The (130) face of aluminium selenide [Cmc21] was studied in ML-r2SCAN+rVV10, where its surface energy equals 0.50 J/m2.

Within ML-r²SCAN, Sr3PN [Pm-3m] is found to have a mean electron effective mass of 0.33 m_e.

Interstitial O in Sn7ZrO16 [P-1] (in the growth that favours it most) was studied in ML-r2SCAN with HSE06 band edges (remark: further charges may be stable), where its formation energy with Fermi level in mid gap equals 3.46 eV.

Sc12Bi11Te10 [C2/m] was studied in ML-r2SCAN+rVV10, where its plasma frequency equals 2.69 eV.